{"formula": "TaMoAs (tantalum molybdenum arsenide)", "sg": "P4/nmm", "xc": "ML-DFT (r2SCAN)", "resistivity at 300 K [μΩ cm]": 36.9}
{"formula": "intermetallic ScGa₃", "sg": "Pm-3m", "xc": "ML-DFT (r2SCAN)", "resistivity at 300 K [μΩ cm]": 12.3}
{"formula": "intermetallic Ti₃Al₄In₂Ru₉", "sg": "Pnma", "xc": "ML-DFT (PBEsol)", "resistivity at 300 K [μΩ cm]": 22.6}
{"formula": "PbTi₂O (lead titanium oxide)", "sg": "Pnna", "xc": "ML-DFT (r2SCAN)", "resistivity at 300 K [μΩ cm]": 59}
{"formula": "Ni₂Cr₅Li₂AsN₂", "sg": "Pc", "xc": "ML-DFT (r2SCAN)", "resistivity at 300 K [μΩ cm]": 82}
{"formula": "Ca₃Al₄Si₆ (calcium aluminum silicide)", "sg": "P-3m1", "xc": "ML-DFT (r2SCAN)", "resistivity at 300 K [μΩ cm]": 44.2}
{"formula": "TmTa₅B₁₂ (thulium tantalum boride)", "sg": "P6/mmm", "xc": "ML-DFT (r2SCAN)", "resistivity at 300 K [μΩ cm]": 12.6}
{"formula": "BaIrPt2Ge", "sg": "P4mm", "xc": "ML-DFT (r2SCAN)", "resistivity at 300 K [μΩ cm]": 22.5}
{"formula": "Ge₂Pt", "sg": "I4/mcm", "xc": "ML-PBEsol + SOC", "resistivity at 300 K [μΩ cm]": 29.8}
{"formula": "Ti₃InH (titanium indium hydride)", "sg": "Pm-3m", "xc": "ML-DFT (r2SCAN)", "resistivity at 300 K [μΩ cm]": 60}
{"formula": "Ba₃Rh₈B₆ (barium rhodium boride)", "sg": "Fmmm", "xc": "ML-DFT (r2SCAN)", "resistivity at 300 K [μΩ cm]": 29.8}
{"formula": "Sc₂ZrRu₅Si₂ (scandium zirconium ruthenium silicide)", "sg": "P4/mbm", "xc": "ML-DFT (r2SCAN)", "resistivity at 300 K [μΩ cm]": 42.9}